Estimated by a model fitted to DFT

We ran estimated HSE06 on interstitial N next to interstitial Ni in HfO2 [Pca21] and found that its binding energy with the Fermi level at the host's own trapped hole's level is -2.84 eV.